Approximate values: calculated results with some random noise added.

Evaluating the pair binding energy (positive = bound) for In_Zn⁺ + N_O⁻ → (In_Zn–N_O)⁰ for a defect pair of indium replacing zinc and nitrogen replacing oxygen in ZnO (zinc oxide) with approximate DFT-r2SCAN gives about 0.93 eV.
For reference, the approximate DFT-HSE06 pair binding energy (positive = bound) for n-type limit, E_F = E_c for Sn on Si's site next to interstitial Fe in diamond cubic Si (Fd-3m) is 0.19 eV.
Going by approximate DFT-HSE06, the pair binding energy (positive = bound) for Al_C⁻ + Al_C⁰ → (Al_C–Al_C)⁻ for a defect pair of aluminum at a substitutional site and aluminum at a substitutional site in C (Fd-3m) should be about -0.34 eV.
Here the pair binding energy (positive = bound) for E_F = E_v + E_g/2 for C on O's site next to interstitial Cu in α-Al2O3 (R-3c) (remark: a level of C_O–Cu_i may be missing) is given by approximate DFT-HSE06 as 1.9 eV.
The pair binding energy (positive = bound) for Ga_As²⁻ + Te_As⁺ → (Ga_As–Te_As)⁻ for Ga on As's site next to Te on As's site in zinc-blende GaAs (F-43m), according to approximate DFT-r2SCAN, is 0.5 eV.
For a defect pair of aluminum replacing hafnium and an interstitial fluorine atom in monoclinic HfO₂ (P2₁/c) (remark: Al_Hf–F_i(0) can rearrange into a lower defect; Al_Hf–F_i can rearrange into a lower defect; the host may rearrange around F_i(0); F_i can rearrange into a lower defect), the pair binding energy (positive = bound) for Al_Hf⁰ + Fᵢ⁰ → (Al_Hf–Fᵢ)⁰ expected from approximate DFT-HSE06 is about 2.22 eV.
For the pair binding energy (positive = bound) for p-type limit, E_F = E_v for interstitial F next to interstitial O in 4H-SiC (P63mc), the approximate DFT-HSE06 value is about 1.46 eV.
Approximate DFT-r2SCAN predicts the pair binding energy (positive = bound) for C_Si⁰ + Crᵢ⁰ → (C_Si–Crᵢ)⁰ for a defect pair of carbon at a substitutional site and an interstitial chromium atom in Si to be 0.3 eV.
